Calculated results with some random noise added

When the Y-Be pair (Y_Al–Be_Al) in w-aluminium nitride is calculated with approximate HSE06 hybrid DFT, the (0/-) level's depth below the conduction band minimum is 4.34 eV.
When Zn on Cu's site next to Zn on Cu's site in Cu2O [Pn-3m] is calculated with approximate HSE06 hybrid DFT, the (+/0) level's depth below the conduction band minimum is 1.48 eV.